YSb on ZnTe(110) by ML-r²SCAN → interface energy -0.16 J/m²
Yb5Mg2O12 in C2/m, neutral Mg vacancy, Mg-rich by ML-r²SCAN → defect formation energy 7.74 eV
monoclinic Ga2O3(100) covered by rock-salt KH(100) by ML-r2SCAN+rVV10 (remark: this method failed a lab check) → work of separation 0.76 J/m²
Eu2MoO4 in Pbca by ML-r2SCAN+U → hole mass 14.1 m_e
Y3Pt/a-HfO2, with 7 O/nm² at the interface by ML-r²SCAN (remark: a learned potential made the glass) → unrelaxed work of separation 3.66 J/m²
solid solution of indium in rhodium at a temperature of 600 K by ML-r²SCAN → free energy of segregation to grain boundaries -0.53 eV
PbSnO3/K0.5Na0.5NbO3 on KTa0.5Nb0.5O3(001) by an ML model of a dielectric-dependent hybrid + spin-orbit coupling (remark: this method failed a lab check) → electron barrier from the first layer into the second -0.59 eV
cubic double perovskite Ba2ErTaO6, at T = 300 K by ML-r2SCAN+U → isotopically pure lattice thermal conductivity 4.6 W/(m K)
Bi1 Ir1 Ru1 Se2 Te1 in No. 7, Ir vacancy (VIr) by ML-HSE06 (remark: further charges may be stable) → transition level above valence band (0/-1) 0.46 eV
amorphous Zr54Sc39Al7 oxynitride with 28% N by ML-r2SCAN+rVV10 (remark: a learned potential made the glass) → formation energy -3.09 eV/atom
Au6 Mg5 Ti1 in No. 71 by ML-r²SCAN → bulk modulus 99 GPa
In3 Pd4 Sn1 Sr2 (112) surface in No. 115 by ML-r²SCAN → surface energy 0.81 J/m2
Cu1 Ni1 S6 Te2 Tl1 Y1 in No. 5 by ML-r2SCAN+rVV10 → energy of formation -0.64 eV/atom
amorphous La0.32Na0.28Zr0.22Ti0.18O1.42 by ML-r2SCAN+rVV10 (remark: a learned potential made the glass) → Young's modulus 80 GPa
Ca4Al in Ibam, (211) surface by ML-r²SCAN → work function 2.86 eV
amorphous Co55B21Zr18Sc6 by ML-r²SCAN (remark: a learned potential made the glass) → density 7.32 g/cm³
CdIn4HgSe8 in C2/c by ML-r2SCAN+rVV10 → mean electron mass 0.106 m_e
amorphous Ni60Y26P14 by ML-r²SCAN (remark: a learned potential made the glass) → formation energy -0.55 eV/atom
amorphous Ge0.13Se0.33S0.54 by ML-r2SCAN+D3 (remark: a learned potential made the glass) → formation energy -0.03 eV/atom
SmMgPaSnO7 in R-3 by ML-r2SCAN+rVV10 → mean electron mass 19.5 m_e
Ga10 La3 O24 Sc3 in No. 156 by ML-r²SCAN → electronic permittivity 4.10
Fe3 O6 Rb1 Sr1 in No. 4 by ML-r2SCAN+U → bulk modulus 54 GPa
TaSe2/1L PtTe2 contact by ML-r2SCAN+rVV10 → unrelaxed work of separation 0.34 J/m²
amorphous Al0.5B0.5O0.91N0.39 on GaN by ML-r2SCAN with hybrid band edges (remark: a learned potential made the glass; this method failed a lab check) → electron barrier 3.27 eV